At the ML-DFT-r2SCAN level, Zr3TiVZn8Au2 (space group Pmm2) shows an incompressibility of 121 GPa.